Within ML-r2SCAN+rVV10, a fcc cobalt (100)/barium telluride (100) stack (remark: this method failed a lab check) is found to have an ideal work of separation of 1.14 J/m².

Within an ML model of the study of a defect (r2SCAN+rVV10, against HSE06's band edges), interstitial Al in Pb2SbI (R-3m) (remark: further charges may be stable) is found to have a defect formation energy E_f (EF at midgap, most favorable chemical potentials) of 2.11 eV.